About these data: all values are estimated by a machine-learned model of the named method and are neither calculated nor measured. Some random noise has been added.

With the ML-estimated r2SCAN functional, the relaxed separation work for the Na(110)/ZrO2(111) (baddeleyite structure) interface with an amount of Cl equivalent to 0.62 ML (remark: not checked against measurements) works out to about 0.7 J/m2.
This section concerns the Cr(110)/TaC(110) (rock salt structure) stack with 4.8e14 H atoms per square centimetre between the layers (remark: this method has passed no lab check, and failed one on pairs that react), whose work of separation in ML-estimated r2SCAN+rVV10 is 3.94 J/m².
For the work of separation after relaxation for the Ag(001)/CaF2(111) (fluorite structure) junction incorporating 10.1 B atoms per square nanometre (remark: not checked against measurements), the ML-estimated r2SCAN value is 0.3 J/m².
In the ML-estimated r2SCAN+rVV10 description of an overlayer of Co(0001) on β-gallia-type Ga2O3(100) with a sheet density of 1.3e15 C atoms per cm² at the buried interface (remark: this method failed a lab check: a work of adhesion's change between two substrates), the relaxed work of separation is 0.2 J/m2.
Checked the ML-estimated r2SCAN+rVV10 relaxed work of adhesion for KBr(110) (rock salt structure) coated with Be(0001), with S at an areal density of 5.5 nm^-2 at the boundary (remark: this method failed a lab check: a work of adhesion's change between two substrates) and got about 0.2 J/m2.
